Provenance: each value below was estimated by a machine-learned model emulating the named method, and none was calculated or measured. Some random noise has been added.

Applied to an extra Cu atom between lattice sites sitting between the ScSi (CrB type) film and the Si(111) surface (remark: an idealized interface), estimated r2SCAN gives the segregation energy (best interface site versus semiconductor bulk, negative values favour pile-up) as -1.2 eV.
With the estimated HSE06 functional, the neutral-interstitial binding energy for the defect in silicon made by adding Sc at an interstitial site to a single C4V defect works out to about 5.7 eV.
The value we adopt for the estimated r2SCAN+rVV10 relaxed work of separation of the Cu(001)/ruthenium diboride-type RuB2(110) stack with Cl at an areal density of 4.6 nm^-2 between the layers (remark: this method has passed no lab check, and failed one on pairs that react) is 1.4 J/m².
In estimated HSE06, the pairing energy (isolated neutral defects minus neutral pair, positive if bound) associated with the Fe interstitial in the first coordination shell of Bi on the Ge sublattice in SiGe (F-43m) is 0.2 eV.
At the estimated HSE06 level, the neutral-pair binding energy (positive when the pair is more stable than its separate neutral parts) for a complex of a single La vacancy and Nb at a site normally held by La at nearest-neighbour separation in hexagonal La2O3 is 4.3 eV.
Question: For Al(001)/VN(001) (rock salt structure) with C at 6.6 atoms per nm² between film and substrate (remark: this method has passed no lab check, and failed one on pairs that react), what is the separation energy per unit area (after relaxation, impurity kept on the side that minimizes the energy) in estimated r2SCAN+rVV10? Answer: about 1.04 J/m2.
Note on the Pt(111)/lithium niobate-type LiNbO3(11-20) boundary decorated with Mg at a dose of 3.7e14 cm^-2 (remark: this method failed a lab check: a work of adhesion's change between two substrates): work of separation (relaxed, with the impurity staying on whichever surface gives the lower energy) with estimated r2SCAN+rVV10 is about 1.7 J/m2.
Within the estimated HSE06 approximation, the neutral complex binding energy for an interstitial C atom and a single Au interstitial side by side in silicon takes the value 1.3 eV.
Within the estimated r2SCAN+rVV10 approximation, the work of adhesion (energy per area to part the interface into relaxed surfaces, leaving the impurity where the energy is lower) for La(111) on B-ended Ta2B(001) (CuAl2 structure) with 3.0e14 atoms/cm² of S between them (remark: this method has passed no lab check, and failed one on pairs that react) takes the value about 2.4 J/m².
With exchange and correlation described by estimated r2SCAN+rVV10, the relaxed film-substrate work of separation for V(110) on bixbyite-type Y2O3(110) with B at a dose of 6.3e14 cm^-2 where the two meet (remark: this method failed a lab check: a work of adhesion's change between two substrates) is 2.1 J/m2.
Estimated r2SCAN puts the separation energy per unit area (after relaxation, impurity kept on the side that minimizes the energy) for an overlayer of Sn(100) on zircon-type ZrSiO4(101) with O impurities at 1.2e15 cm⁻² at the buried interface (remark: not checked against measurements) at 1.1 J/m2.
Here the relaxed film-substrate work of separation for an overlayer of Al3Sc(111) on TiSi(001) (FeB structure) with N impurities at 9.9e14 cm⁻² at the buried interface (remark: this method has passed no lab check, and failed one on pairs that react) is given by estimated r2SCAN+rVV10 as about 1.5 J/m2.
The table lists the estimated HSE06 binding energy for one Se atom in place of a host O atom as a nearest neighbour of one S atom in an interstitial position in SnO2 (P42/mnm) (remark: all defects neutral) as 0.5 eV.
